Values estimated by a neural network for known or invented materials.

interface of aluminum arsenide with GaP₀.₉₃₇₅As₀.₀₆₂₅ grown on InP(001) by ML-HSE06 with spin–orbit coupling (remark: this method failed a lab check) => conduction band step from the first layer to the second layer -0.24 eV
In0.1875Al0.8125N/Al0.6875Ga0.3125N on GaN(10−10) by ML-HSE06 with spin–orbit coupling (remark: this method failed a lab check) => conduction band step from the first layer to the second layer 0.45 eV
Al0.8125Ga0.1875As0.875Sb0.125/Zn0.3125Mg0.6875Se0.1875Te0.8125 on Zn0.375Cd0.25Mg0.375Se(001) by ML-HSE06 with spin–orbit coupling (remark: this method failed a lab check) => conduction band step from the first layer to the second layer 0.36 eV
interface of Ga₀.₈₇₅In₀.₁₂₅Sb with In₀.₁₂₅Al₀.₈₇₅As₀.₃₁₂₅Sb₀.₆₈₇₅ grown on InP(001) by ML-HSE06 with spin–orbit coupling (remark: this method failed a lab check) => conduction band step from the first layer to the second layer 0.09 eV
interface of GaSb₀.₀₆₂₅As₀.₉₃₇₅ with In₀.₁₂₅Ga₀.₈₇₅As₀.₆₈₇₅Sb₀.₃₁₂₅ grown on InP(001) by ML-HSE06 with spin–orbit coupling (remark: this method failed a lab check) => conduction band step from the first layer to the second layer 0.08 eV
AlP0.375Sb0.625/In0.3125Al0.6875As on InP(001) by ML-HSE06 with spin–orbit coupling (remark: this method failed a lab check) => conduction band step from the first layer to the second layer 0.02 eV
interface of Al₀.₁₂₅In₀.₈₇₅P with In₀.₀₆₂₅Al₀.₁₈₇₅Ga₀.₇₅As grown on GaAs₀.₅P₀.₅(110) by ML-HSE06 with spin–orbit coupling (remark: this method failed a lab check) => conduction band step from the first layer to the second layer 0.28 eV
Cd0.25Mg0.75S0.3125Se0.6875/Al0.5625Ga0.4375P on InP(110) by ML-HSE06 with spin–orbit coupling (remark: this method failed a lab check) => conduction band step from the first layer to the second layer -0.23 eV
interface of In₀.₃₇₅Al₀.₆₂₅As₀.₇₅Sb₀.₂₅ with AlSb₀.₈₇₅As₀.₁₂₅ grown on InSb(110) by ML-HSE06 with spin–orbit coupling (remark: this method failed a lab check) => conduction band step from the first layer to the second layer 0.85 eV
In0.1875Al0.8125P/Zn0.8125Cd0.1875S0.5625Se0.4375 on GaAs(001) by ML-HSE06 with spin–orbit coupling (remark: this method failed a lab check) => conduction band step from the first layer to the second layer 0.01 eV
interface of InP₀.₆₈₇₅As₀.₃₁₂₅ with MgSe₀.₅₆₂₅S₀.₄₃₇₅ grown on InP(001) by ML-HSE06 with spin–orbit coupling (remark: this method failed a lab check) => conduction band step from the first layer to the second layer 0.99 eV
interface of Ga₀.₃₁₂₅In₀.₆₈₇₅P with gallium arsenide grown on GaAs(110) by ML-HSE06 with spin–orbit coupling (remark: this method failed a lab check) => conduction band step from the first layer to the second layer -0.03 eV
interface of Si₀.₄₆₈₇₅Ge₀.₅Sn₀.₀₃₁₂₅ with aluminum arsenide grown on Ge(110) by ML-HSE06 with spin–orbit coupling (remark: this method failed a lab check) => conduction band step from the first layer to the second layer 0.12 eV
In0.3125Ga0.6875P/In0.125Al0.6875Ga0.1875As0.625Sb0.375 on InP(001) by ML-HSE06 with spin–orbit coupling (remark: this method failed a lab check) => conduction band step from the first layer to the second layer 0.48 eV
interface of In₀.₄₃₇₅Ga₀.₅₆₂₅As₀.₆₈₇₅P₀.₃₁₂₅ with Ge₀.₈₄₃₇₅Si₀.₁₅₆₂₅ grown on GaAs₀.₈₁₂₅Sb₀.₁₈₇₅(110) by ML-HSE06 with spin–orbit coupling (remark: this method failed a lab check) => conduction band step from the first layer to the second layer -0.02 eV
interface of cadmium oxide with Ga₀.₂₅Al₀.₇₅N grown on AlN(101̄0) by ML-HSE06 with spin–orbit coupling (remark: this method failed a lab check) => conduction band step from the first layer to the second layer 1.72 eV
interface of Cd₀.₈₁₂₅Zn₀.₁₈₇₅Se with Zn₀.₃₇₅Cd₀.₁₈₇₅Mg₀.₄₃₇₅S₀.₃₇₅Se₀.₆₂₅ grown on InP(001) by ML-HSE06 with spin–orbit coupling (remark: this method failed a lab check) => conduction band step from the first layer to the second layer 0.74 eV
interface of Hg₀.₆₈₇₅Zn₀.₂₅Cd₀.₀₆₂₅Te with CdTe₀.₆₂₅Se₀.₃₇₅ grown on CdTe(001) by ML-HSE06 with spin–orbit coupling (remark: this method failed a lab check) => conduction band step from the first layer to the second layer 0.45 eV
interface of In₀.₅₆₂₅Ga₀.₄₃₇₅As₀.₅Sb₀.₅ with Al₀.₈₇₅Ga₀.₁₂₅As₀.₀₆₂₅Sb₀.₉₃₇₅ grown on GaSb(110) by ML-HSE06 with spin–orbit coupling (remark: this method failed a lab check) => conduction band step from the first layer to the second layer 1.03 eV
In0.5Ga0.5As/MgSe on InP(001) by ML-HSE06 with spin–orbit coupling (remark: this method failed a lab check) => conduction band step from the first layer to the second layer 1.02 eV
AlAs0.0625P0.9375/In0.0625Al0.375Ga0.5625As on In0.125Ga0.875P(001) by ML-HSE06 with spin–orbit coupling (remark: this method failed a lab check) => conduction band step from the first layer to the second layer 0.50 eV
interface of AlP₀.₄₃₇₅As₀.₅₆₂₅ with GaP₀.₁₈₇₅As₀.₈₁₂₅ grown on GaP(001) by ML-HSE06 with spin–orbit coupling (remark: this method failed a lab check) => conduction band step from the first layer to the second layer 0.54 eV
Al0.375Ga0.625As/In0.0625Al0.9375P0.0625Sb0.9375 on In0.625Al0.375As(001) by ML-HSE06 with spin–orbit coupling (remark: this method failed a lab check) => conduction band step from the first layer to the second layer 0.44 eV
interface of gallium arsenide with Ga₀.₅₆₂₅In₀.₄₃₇₅Sb grown on GaAs(110) by ML-HSE06 with spin–orbit coupling (remark: this method failed a lab check) => conduction band step from the first layer to the second layer -0.20 eV